Estimated by a model fitted to DFT

ML-estimated HSE06 predicts that Mn on Al's site next to Zn on Al's site in α-Al2O3 has an energy released by the reaction Mn_Al(0) + Zn_Al(-1) → Mn_Al–Zn_Al(-1) of 0.18 eV.
estimated HSE06 gives the F_N-N_i complex in wurtzite GaN (P63mc) a binding energy of the +2 complex of 0.75 eV.